Rough figures, taken from calculations and perturbed at random.

Q: What is the approximate HSE06 interfacial segregation energy relative to bulk GaN for an interstitial fluorine atom at the interface of Al0.25Ga0.75N grown on (0001)-oriented GaN (2.85×10¹⁴ per cm²)? A: -0.10 eV.
For B in place of Al or Ga at the interface of Al0.5Ga0.5As on GaAs(001) (0.78×10¹⁴ per cm²), approximate r2SCAN gives the interfacial segregation energy relative to bulk Al0.5Ga0.5As as about -0.02 eV.
Result for Zn_Ge or Zn_Si at the Ge/Si(110) interface (1.59×10¹⁴ per cm²), approximate r2SCAN level, segregation energy relative to bulk germanium: about 0.09 eV.
Q: What is the approximate HSE06 segregation energy relative to bulk germanium for Be_Ge or Be_Si at the Ge/Si(110) interface (1.59×10¹⁴ per cm²)? A: 0.2 eV.
Approximate r2SCAN interfacial segregation energy relative to bulk Si0.75Ge0.25 for Sb substituting for Ge or Si at the Si/Si0.75Ge0.25(001) interface (0.83×10¹⁴ per cm²) (remark: the alloy is an ordered stand-in): about -0.03 eV.
When Ge replacing Al or In at the interface of In0.5Al0.5As grown on InP(001) (1.43×10¹⁴ per cm²) is treated with approximate r2SCAN, the interfacial segregation energy relative to bulk In0.5Al0.5As is about 0.1 eV.
Within approximate HSE06, the segregation energy relative to bulk silicon for interstitial Cl at the Si0.75Ge0.25/Si(001) interface (1.69×10¹⁴ per cm²) (remark: the alloy is an ordered stand-in) comes to -0.05 eV.
Approximate HSE06 | substitutional C on the Sb site at the InAs/GaSb(001) interface (1.33×10¹⁴ per cm²) | interfacial segregation energy relative to bulk GaSb | -0.1 eV
In approximate r2SCAN, the segregation energy relative to bulk germanium associated with the Si0.5Ge0.5/Ge(001) heterojunction with an interfacial Ge or Si atom replaced by Ga (0.78×10¹⁴ per cm²) (remark: the alloy is an ordered stand-in) is 0.0 eV.
For reference, the approximate HSE06 segregation energy relative to bulk silicon for Br_i at the Ge/Si(111) heterointerface (1.95×10¹⁴ per cm²) (remark: another sort of site lies lower) is about -0.45 eV.
Within approximate r2SCAN, the interfacial segregation energy relative to bulk In0.5Al0.5P for an interfacial B impurity occupying the Al, Ga or In site in the In0.5Al0.5P-on-In0.5Ga0.5P(001) heterostructure (0.78×10¹⁴ per cm²) comes to -0.14 eV.
The approximate r2SCAN number for the interfacial segregation energy relative to bulk In0.5Ga0.5As of Sc replacing Ga or In at the interface of In0.5Ga0.5As grown on InP(001) (1.43×10¹⁴ per cm²) is -0.13 eV.
The approximate r2SCAN number for the segregation energy relative to bulk germanium of Zn_Ge or Zn_Si at the Ge/Si0.25Ge0.75(001) heterointerface (0.79×10¹⁴ per cm²) (remark: the alloy is an ordered stand-in) is about 0.0 eV.
Evaluating the interfacial segregation energy relative to bulk Si0.25Ge0.75 for C_Ge or C_Si at the Ge/Si0.25Ge0.75(001) heterointerface (0.79×10¹⁴ per cm²) (remark: the alloy is an ordered stand-in) with approximate r2SCAN gives about -0.04 eV.
According to approximate r2SCAN, the interfacial segregation energy relative to bulk Si0.75Ge0.25 for interstitial Cu at the Si0.75Ge0.25/Si(001) interface (0.84×10¹⁴ per cm²) (remark: the alloy is an ordered stand-in) equals about -0.1 eV.
[approximate HSE06] The segregation energy relative to bulk silicon for interstitial Na at the GaP/Si(001) interface (1.69×10¹⁴ per cm²) is -0.01 eV.
